Surrogate-model predictions

| Compound | Theory | Remark | Ideal work of separation [J/m2] |
|---|---|---|---|
| Co(0001) on N-ended Ta2N(0001) (ε-Fe2N structure) | ML-estimated r²SCAN+rVV10 | this method has passed no lab check, and failed one on pairs that react | 2.94 |
| cubic K$_{2}$S(110) covered by TiSi$_{2}$(010) (Cmcm) | ML-estimated r²SCAN+rVV10 | this method failed a lab check: work of separation | 0.73 |
| tetragonal Ba$_{4}$Sb$_{2}$O(001) covered by tetragonal LaSF(001) | ML-estimated r²SCAN+rVV10 | - | 0.4 |
| Cmcm SrSn(010) on Fm-3m YB12(111) | ML-estimated r²SCAN+rVV10 | - | 1.98 |
| Pm-3m LaCd(100) on P-3m1 CaCd2Sb2(0001) | ML-estimated r²SCAN+rVV10 | this method failed a lab check: work of separation | 1.81 |
| monoclinic BaBiO$_{3}$(001) covered by hexagonal MgB$_{2}$(10$\bar{1}$0) | ML-estimated r²SCAN+rVV10 | this method failed a lab check: work of separation | 3.29 |
| orthorhombic SrRuO$_{3}$(010) covered by tetragonal Mn$_{3}$Ga(001) | ML-estimated r²SCAN+rVV10 | - | 4.87 |
| monoclinic SrBi$_{2}$O$_{4}$(100) covered by cubic Cu$_{2}$O(110) | ML-estimated r²SCAN+rVV10 | - | 0.91 |
| tetragonal AgLaOS(102) covered by tetragonal BaNb$_{4}$O$_{6}$(100) | ML-estimated r²SCAN+rVV10 | this method failed a lab check: work of separation | 1.46 |
| Pb(001) deposited on CeO$_{2}$(110) (fluorite type) | ML-estimated r²SCAN+rVV10 | this method failed a lab check: a work of adhesion's change between two substrates | 0.8 |
| rhombohedral Ge$_{4}$As$_{2}$Te$_{7}$(0001) covered by cubic MgCu$_{2}$(100) | ML-estimated r²SCAN+rVV10 | this method failed a lab check: work of separation | 1.17 |
| cubic HfIr$_{3}$(100) covered by monoclinic Nb$_{6}$C$_{5}$(021) | ML-estimated r²SCAN+rVV10 | - | 4.39 |